Task: estimate the ML-r2SCAN result for intermetallic Sr2Pt3AuGa4 [No. 8].
Answer: ħω_p,min 3.2 eV

Q: What does ML-r2SCAN give for BaLaScZn3Ga4 [No. 115]?
A: The ħω_p,min is 1.6 eV.

Q: What does ML-r2SCAN give for intermetallic ScZnGaAl [No. 47]?
A: The ħω_p,min is 5.6 eV.

Q: What does ML-r2SCAN give for HfAgNi2 [Pmmn]?
A: The ħω_p,min is 3.3 eV.

Task: estimate the ML-r2SCAN result for intermetallic CuAg9Au2 [No. 2].
Answer: ħω_p,min 7.6 eV

Task: estimate the ML-r2SCAN result for intermetallic NiPt2Cu [No. 166].
Answer: ħω_p,min 5.2 eV

Task: estimate the ML-r2SCAN result for intermetallic YCa2Ir3 [No. 123].
Answer: ħω_p,min 6.1 eV

Task: estimate the ML-r2SCAN result for intermetallic Hf2Fe3Ir3 [No. 12].
Answer: ħω_p,min 3.1 eV

Task: estimate the ML-r2SCAN result for TaGaAl [Cmcm].
Answer: ħω_p,min 3.6 eV

Task: estimate the ML-r2SCAN result for intermetallic Sr4La2AlZn [No. 71].
Answer: ħω_p,min 1.4 eV

Task: estimate the ML-r2SCAN result for Zr2Ru3Ir3 [Pmmm].
Answer: ħω_p,min 5.6 eV

Task: estimate the ML-r2SCAN result for CaRh6B4 (calcium rhodium boride) [No. 191].
Answer: ħω_p,min 4.1 eV

Q: What does ML-r2SCAN give for MnCu4Ge6 (manganese copper germanide) [No. 121]?
A: The ħω_p,min is 3.2 eV.

Q: What does ML-r2SCAN give for V4CoRu10Pt4Rh [P-3m1]?
A: The ħω_p,min is 2.9 eV.

Q: What does ML-r2SCAN give for intermetallic Mg3MnRu2 [No. 123]?
A: The ħω_p,min is 2.6 eV.

Q: What does ML-r2SCAN give for intermetallic TiNb5Sr2 [No. 115]?
A: The ħω_p,min is 2.1 eV.

Task: estimate the ML-r2SCAN result for intermetallic Ta3Ru2 [No. 123].
Answer: ħω_p,min 2.6 eV

Task: estimate the ML-r2SCAN+rVV10 result for TiSeS [No. 164].
Answer: ħω_p,min 0.3 eV

Q: What does ML-r2SCAN give for La3HfP4 (lanthanum hafnium phosphide) [No. 65]?
A: The ħω_p,min is 3.6 eV.

Q: What does ML-r2SCAN give for intermetallic Ba5ZnGa2 [No. 140]?
A: The ħω_p,min is 1.3 eV.

Q: What does ML-r2SCAN give for intermetallic Y3Ga4Al2 [No. 12]?
A: The ħω_p,min is 3.6 eV.

Task: estimate the ML-r2SCAN result for TiTaCuPd [P4mm].
Answer: ħω_p,min 3.3 eV

Task: estimate the ML-r2SCAN result for intermetallic La2Ni2Cu [No. 15].
Answer: ħω_p,min 2.2 eV

Q: What does ML-r2SCAN give for La2CdNi4As3 [P-1]?
A: The ħω_p,min is 2.5 eV.

Q: What does ML-r2SCAN give for intermetallic Rh3PdPt [No. 12]?
A: The ħω_p,min is 5.5 eV.

Task: estimate the ML-r2SCAN result for Sc3NO2 [No. 164].
Answer: ħω_p,min 5.5 eV

Q: What does ML-r2SCAN give for intermetallic La6RuMn2 [No. 14]?
A: The ħω_p,min is 1.3 eV.

Q: What does ML-r2SCAN give for Ca2Zn6Al [P4/mmm]?
A: The ħω_p,min is 5.3 eV.

Task: estimate the ML-r2SCAN result for intermetallic Fe13Cu13Pb4 [No. 4].
Answer: ħω_p,min 3.1 eV

Q: What does ML-r2SCAN give for SrLa2Ga12Pd3Pt11 [No. 107]?
A: The ħω_p,min is 2.5 eV.

Task: estimate the ML-r2SCAN result for intermetallic Ti6Rh5Cu [No. 71].
Answer: ħω_p,min 3.3 eV

Q: What does ML-r2SCAN+rVV10 give for Ca2InSbP [No. 164]?
A: The ħω_p,min is 1.2 eV.